# Output of a DFT surrogate (not calculations)

amorphous SiO2/HfO2 with a mixed-oxide dipole layer (75% Na, 25% Sr) was studied in ML-r2SCAN (remark: a learned potential made the glass; this method failed a lab check; the HfO2 is largely crystalline), where its threshold shift equals -1.53 V. Within ML-r2SCAN, amorphous SiO2/HfO2 with a mixed-oxide dipole layer (75% P, 25% Ba) (remark: a learned potential made the glass; this method failed a lab check; the HfO2 is largely crystalline) is found to have a threshold shift of -0.75 V. amorphous SiO2/HfO2 with an oxide layer of 50% Al and 50% Ta was studied in ML-r2SCAN (remark: a learned potential made the glass; this method failed a lab check; the HfO2 is largely crystalline), where its threshold shift equals 0.06 V. Within ML-r2SCAN, amorphous SiO2/HfO2 with a mixed-oxide dipole layer (50% Mg, 50% Y) (remark: a learned potential made the glass; this method failed a lab check; the HfO2 is largely crystalline) is found to have a threshold shift of -0.37 V. Within ML-r2SCAN, amorphous SiO2/HfO2 with a mixed-oxide dipole layer (75% Mg, 25% Pb) (remark: a learned potential made the glass; this method failed a lab check; the HfO2 is largely crystalline) is found to have a threshold shift of -0.55 V. amorphous SiO2/HfO2 with a mixed-oxide dipole layer (75% Sc, 25% Te) was studied in ML-r2SCAN (remark: a learned potential made the glass; this method failed a lab check; the HfO2 is largely crystalline), where its threshold shift equals -0.28 V. Within ML-r2SCAN, amorphous SiO2/HfO2 with a mixed-oxide dipole layer (75% Ac, 25% Dy) (remark: a learned potential made the glass; this method failed a lab check; the HfO2 is largely crystalline) is found to have a threshold shift of -0.55 V. amorphous SiO2/HfO2 with an oxide layer of 50% Na and 50% Nb was studied in ML-r2SCAN (remark: a learned potential made the glass; this method failed a lab check; the HfO2 is largely crystalline), where its threshold shift equals -1.03 V.